{"compound": "orthorhombic Au₂La", "space_group": "Cmmm, #65", "method": "ML-r²SCAN", "minimum unscreened plasma energy over polarizations [eV]": 4.01}
{"compound": "trigonal MnMg₂SrH₈", "space_group": "P-3m1, #164", "system": "(0001) facet, from the bulk band edges", "method": "ML-r²SCAN", "conduction band minimum below the vacuum level [eV]": 2.52}
{"compound": "YbMgNiH4", "space_group": "Ima2", "method": "ML-r2SCAN + SOC", "spin splitting of the conduction band [meV]": 7.0}
{"compound": "trigonal WInLaO₆", "space_group": "P-31c, #163", "method": "ML-r²SCAN", "estimated change in the smallest direct energy gap per unit volumetric strain [eV]": -1.19}
{"compound": "monoclinic potassium tetratitanate (K₂Ti₄O₉)", "space_group": "C2/c, #15", "method": "ML-HSE06", "birefringence Δn": 0.200}
{"compound": "hexagonal GaS(0001)/cubic MgSe₂(100) heterojunction", "method": "ML-r2SCAN+rVV10 with HSE06 band edges", "conduction band lineup (GaS measured from MgSe₂) [eV]": -0.56}
{"compound": "monoclinic NbLa₂NaS₆", "space_group": "P2₁/c, #14", "method": "ML-r²SCAN", "crystal density [g/cm3]": 4.18}
{"compound": "Ca3YSn3Ru5Rh3", "space_group": "Amm2", "method": "ML-r²SCAN", "cohesive energy including spin-orbit coupling [eV/atom]": 4.74}